Surrogate-model predictions

Task: estimate the estimated HSE06 result for the Feᵢ-Nᵢ complex in 4H-silicon carbide (remark: shallow levels aren't counted).
Answer: transition level above valence band (+1/0) 1.74 eV